Approximate values: calculated results with some random noise added.

Note on VIr3(111) (Pm-3m) on BN(0001) (P6_3/mmc) (remark: this method failed a lab check: a barrier's change between two metals on one substrate): Schottky barrier Φp with approximate r²SCAN+rVV10 with HSE06 band edges is 2.2 eV.
For the E(−1/−2) - E_VBM of the carbon-zirconium pair (CO–ZrSi) in low quartz (silica) (remark: C_O–Zr_Si(-1) has rearranged away from the named sites; C_O–Zr_Si(-2) has rearranged away from the named sites), approximate PBE0 yields about 5.79 eV.
What does approximate r²SCAN+rVV10 with HSE06 band edges give for the Schottky barrier Φp of MoSi2(001) (I4/mmm) on Mg3BN3(10-10) (P6_3/mmc) (remark: this method failed a lab check: a barrier's change between two metals on one substrate)? 1.59 eV.
The entry for Cu on Zn's site next to Sn on Zn's site in wurtzite ZnO (P63mc) records the approximate HSE06 association energy (positive = bound) for neutral pair from neutral constituents as 1.0 eV.
Question: For S for Si in the film (site 6, with 7 Ti and 2 Si as neighbours) at a contact of amorphous Ti0.50Si0.50 on Si, wide sample 3, what is the bulk-to-site segregation energy in approximate HSE06 + spin-orbit coupling? Answer: -1.76 eV.
The E_CBM - E(+2/+1) that approximate HSE06 assigns to F on O's site next to N on O's site in bixbyite In2O3 (Ia-3) is 1.6 eV.
For reference, the approximate r²SCAN E(+3/+2) - E_VBM for Ca on Y's site next to N on O's site in cubic Y2O3 (Ia-3) is about -0.06 eV.
For the junction between In0.5Al0.5As0.0625P0.9375 and GaAs1−xPx (x = 0.125), coherently strained to (001)-oriented GaAs, the approximate HSE06 + spin-orbit coupling ΔEc (GaAs0.875P0.125 relative to In0.5Al0.5As0.0625P0.9375) is about 0.01 eV.
Approximate HSE06 predicts the ΔEc (Ge relative to Si) for the interface of germanium grown on (001) silicon to be about 0.32 eV.
Question: For aluminum interstitial migration in cubic magnesium oxide (No. 225, rock-salt, q = +1), what is the energy barrier for three-dimensional migration in approximate HSE06? Answer: about 1.69 eV.
